A fitted model's guesses (not simulated directly)

Crystal, Space group, Case, Method, Remark, Result
CsGd(SeO₃)₂, P312, evaluated at temperature T = 300 K, ML-DFT-r2SCAN, -, lattice thermal conductivity without isotope scattering 1.01 W/m·K
amorphous Er₀.₅Sn₀.₅O₁.₅N₀.₁₇/4H-SiC interface, -, -, ML-r²SCAN with hybrid band edges, a learned potential made the glass; this method failed a lab check; 4f levels left out, Ec(insulator) - Ec(semiconductor) -1.15 eV
Mg6Po3Sb2Te2S4, P21, -, ML-DFT-HSE06, -, optical permittivity ε_opt 6.90
amorphous Si51Ti49 oxide, -, -, ML-r²SCAN+rVV10, a learned potential made the glass, material density 2.85 g/cc
KZnN, P63/mmc, (11-22) surface, ML-DFT-r2SCAN, -, ionization potential (IP) 2.25 eV
"film of Bi₄Se₃(0001) on PbF₂(110), coincidence cell 4", -, -, ML-r²SCAN+rVV10 with HSE06 band edges, this method failed a lab check, n-type SBH 2.55 eV
Pd(111) on Ga-ended Ti2GaC(0001) (211 MAX structure), -, -, ML-r²SCAN+rVV10, this method failed a lab check, ideal work of separation (W_sep) 4.15 J m-2
Mg₆AsPN₂, Pmn2₁, -, ML-r²SCAN+rVV10, -, predicted band gap Eg 2.06 eV
Fe5B2As, I4/mcm, -, ML-DFT-r2SCAN, -, plasma energy ħω_p 3.10 eV
BaSr₄Ca₃Mg₄F₂₄, P3̄1c, -, ML-DFT-r2SCAN, -, shear modulus G 35.6 GPa
non-crystalline Fe₇₂Al₁₃Si₅B₁₀, -, -, ML-DFT-r2SCAN, a learned potential made the glass, material density 6.66 g/cc
RbPH, P1, -, ML-r²SCAN+rVV10, -, electron effective mass m* 0.57 m_0
La₀.₄Si₀.₃₇Y₀.₁₇Ti₀.₀₆O₀.₉₁₂N₀.₅₃₅ glass, -, -, ML-DFT-r2SCAN, a learned potential made the glass, formation energy E_f -2.68 eV atom⁻¹
amorphous Mg53As47 oxide, -, -, ML-DFT-HSE06, a learned potential made the glass, predicted bandgap energy with band tails included 4.63 eV
La₅AuSn₂, Pbam, -, ML-DFT-r2SCAN, -, plasma energy ħω_p 1.68 eV
amorphous Hf0.7Ge0.3O2 on GaN, -, -, ML-r²SCAN with hybrid band edges, a learned potential made the glass; this method failed a lab check, Ec(insulator) - Ec(semiconductor) 1.80 eV